A fitted model's guesses for possibly hypothetical materials (not first-principles results):

[ML-HSE06 + spin-orbit coupling] In0.3125Al0.6875As0.375Sb0.625/Al0.5Ga0.5As0.5Sb0.5 on InP(001) (remark: this method failed a lab check): conduction band offset E_c(Al0.5Ga0.5As0.5Sb0.5) − E_c(In0.3125Al0.6875As0.375Sb0.625) = -0.01 eV
[ML-HSE06 + spin-orbit coupling] In/In0.25Al0.75As0.25P0.75 on GaAs(001) (remark: this method failed a lab check): conduction band offset E_c(In0.25Al0.75As0.25P0.75) − E_c(In) = 0.20 eV
[ML-HSE06 + spin-orbit coupling] AlAs/In0.5Al0.5As0.8125P0.1875 on GaAs0.3125Sb0.6875(001) (remark: this method failed a lab check): conduction band offset E_c(In0.5Al0.5As0.8125P0.1875) − E_c(AlAs) = -0.05 eV
[ML-HSE06 + spin-orbit coupling] In0.5Al0.25Ga0.25As/Al0.5Ga0.5As0.5625Sb0.4375 on InP(001) (remark: this method failed a lab check): conduction band offset E_c(Al0.5Ga0.5As0.5625Sb0.4375) − E_c(In0.5Al0.25Ga0.25As) = 0.69 eV